Machine-learning estimates, not calculations

Within surrogate r2SCAN+rVV10, Zr5Te4(100) [I4/m] with a Cu(110) [Fm-3m] overlayer is found to have a work per unit area to separate the interface into two free surfaces of 1.1 J/m².
Within surrogate r2SCAN+rVV10, Co2AlSi2(0001) [P-3m1] with a Tm(0001) [P63/mmc] overlayer is found to have a work per unit area to separate the interface into two free surfaces of 4 J/m².
Within surrogate r2SCAN+rVV10, CdSe(0001)B [P63mc] with a TbZn(111) [Pm-3m] overlayer (remark: this method failed a lab check: work of separation) is found to have a work per unit area to separate the interface into two free surfaces of 2.5 J/m².
Te2O5(10-1) [P21] with a Nb4AlC3(0001) [P63/mmc] overlayer was studied in surrogate r2SCAN+rVV10 (remark: this method failed a lab check: work of separation), where its work per unit area to separate the interface into two free surfaces equals 4.4 J/m².
ScNi2(110) [Fd-3m] with a VP(10-10) [P63/mmc] overlayer was studied in surrogate r2SCAN+rVV10, where its work per unit area to separate the interface into two free surfaces equals 3.6 J/m².
I-43d Cu15Si4(100) on I4/mcm V5Si3(110) was studied in surrogate r2SCAN+rVV10, where its work per unit area to separate the interface into two free surfaces equals 3.8 J/m².
Within surrogate r2SCAN+rVV10, Ce(111) on Ti5Si3(10−10) (Mn5Si3 type) (remark: this method has passed no lab check, and failed one on pairs that react) is found to have a reversible work per unit area to separate the interface into two free surfaces of 2.8 J/m².
Within surrogate r2SCAN+rVV10, CaSnO3(0001) [R-3] with an Ir2P(110) [Fm-3m] overlayer (remark: this method failed a lab check: work of separation) is found to have a work per unit area to separate the interface into two free surfaces of 0.6 J/m².
PtAl(110) [P213] with a MnPd(001) [P4/mmm] overlayer was studied in surrogate r2SCAN+rVV10, where its work per unit area to separate the interface into two free surfaces equals 3.4 J/m².
ScPt3(100) [Pm-3m] with a TaSe3(001) [P21/m] overlayer was studied in surrogate r2SCAN+rVV10, where its work per unit area to separate the interface into two free surfaces equals 2 J/m².
HgCdTe2(001) [P-4m2] [zincblende (100)] with an YPt3(100) [Pm-3m] overlayer was studied in surrogate r2SCAN+rVV10 (remark: this method failed a lab check: work of separation), where its work per unit area to separate the interface into two free surfaces equals 1.7 J/m².
CuInSe2(103) [I-42d] with an Ag2SO4(001) [Fddd] overlayer was studied in surrogate r2SCAN+rVV10, where its work per unit area to separate the interface into two free surfaces equals 0.9 J/m².